{"compound": "HfZr2Rh2AuCu3", "space_group": "P3m1", "method": "ML-r2SCAN", "DOS at the Fermi level (SOC included) [per eV per atom]": 0.60}